Estimates from a network trained on simulations for possibly hypothetical materials (not calculations).

ML-DFT-PBEsol run on trigonal Zr₃C₂Cl₂ [P-3m1, trigonal] finished: bulk modulus = 58 GPa
ML-DFT (r2SCAN) run on TiCoNiPd [Pmmm] finished: bulk modulus = 198 GPa